Within ML-r2SCAN, a (110)-oriented BaSr9Ga6SnRh14 surface (C2/m, no. 12) is found to have a work function of 2.46 eV. Ni2YMg (P4mm, no. 99) was studied in ML-r2SCAN, where its plasma frequency equals 4.49 eV. The (001) surface of Ti4CuIn7Mg4 (Pmmm) was studied in ML-r2SCAN, where its work function equals 3.99 eV. C16H14ZnO6 (P2_1/c, no. 14) was studied in ML-r2SCAN+rVV10, where its hole mass equals 7.8 m_e. a (110)-oriented Ca11CdO12 surface (P4/mmm, no. 123) was studied in ML-r2SCAN, where its surface energy equals 0.77 J/m2. Within ML-r2SCAN+U+rVV10, Na5CoF8 (P6_3mc, no. 186) is found to have a formation energy of -2.76 eV/atom. Si (111) with a NiAs2 overlayer was studied in ML-r2SCAN with HSE06 band edges (remark: this method failed a lab check), where its electron barrier equals 0.60 eV. Within ML-r2SCAN, ZrN (Fm-3m, no. 225) is found to have a mean linear thermal expansion at 300 K of 6.7 ppm/K.